- Th4TeSeN4 in P-3m1, trigonal: ML-r2SCAN meta-GGA average lattice thermal conductivity κ_L at 300 K without isotope scattering (Boltzmann transport equation, r2SCAN) 11 W m-1 K-1
- CsAu4Ga4 in I4/m, tetragonal: ML-r2SCAN meta-GGA bare plasma frequency ω_pl 3.5 eV
- CaO2Br2 in C2/m, monoclinic: ML-HSE06 hybrid DFT predicted VBM–CBM gap 4.1 eV
- InTaO4 in I41/a, tetragonal, native O interstitial: ML-HSE06 hybrid DFT (remark: further charges may be stable) (+/0) defect level above the top of the valence band 1.2 eV